Rough figures, taken from calculations and perturbed at random

| Compound | Case | Functional | Transition level below conduction band (+3/0) [eV] |
|---|---|---|---|
| bixbyite In$_2$O$_3$ | Ge–N complex ($\mathrm{Ge_{In}}$–$\mathrm{N_{O}}$) | approximate HSE06 | 0.7 |